Estimates, from a fitted model

# ML-estimated thermal conductivity [W/mK]; ML-estimated characteristic Debye temperature [K]; ML-estimated bulk modulus B [GPa]; ML-estimated point of fusion [K]; ML-estimated highest phonon frequency [cm-1]
BaIn₄Se₇: 0.56, 190, 32.8, 1244, 243
Tl₃SbS₂.₇Se₀.₃: 0.35, 120, 21.0, 660, 326
Pb₀.₈₂Sn₀.₁₈S: 0.71, 200, 46.0, 1115, 179
H₂O₆TeZr: 4.0, 510, 108, 1272, 1911
Gd₂O₆S: 3.3, 390, 121, 1873, 1113
AgKTe: 1.0, 170, 25.7, 1091, 144
BiIn₆KS₁₁: 1.1, 240, 49.1, 1189, 346
GeNa₂Se₃: 1.0, 190, 22.5, 827, 305
Li₀.₄Ag₀.₆InSe₂: 1.0, 190, 41.0, 1127, 333
KLiF2: 4.1, 430, 41.9, 1028, 333
AsPdTb: 2.3, 260, 107, 1787, 197
Cs3La1.2Sb0.8Br9: 0.26, 130, 13.9, 971, 201
Cu₃NbS₃.₈₂Se₀.₁₈: 3.5, 290, 43.5, 1404, 433
AsMgRu: 9, 340, 117, 1518, 338
BSSm: 13, 410, 108, 2151, 648
Se₃Ti: 2.1, 230, 44.7, 1248, 347
F₁₁La₃Zn: 1.9, 340, 85, 1292, 516
InO₃P: 4.9, 280, 50.0, 1096, 1032
CeO₆Rb₂Te: 2.9, 370, 97, 1595, 742
Pd₀.₀₁₅Cu₀.₀₃₅As₁.₉Te₂.₉: 1.0, 180, 31.9, 650, 199
Mg₀.₇₉Mn₀.₂₁As: 3.4, 280, 54, 1261, 314
Ca₅Ga₂Sb₆ (Pbam): 1.4, 240, 44.0, 1297, 234
C₃GdO₇S₂Sb: 2.1, 250, 30.7, 832, 1622
RbScZn2Cr4Se10: 1.2, 240, 56, 1440, 315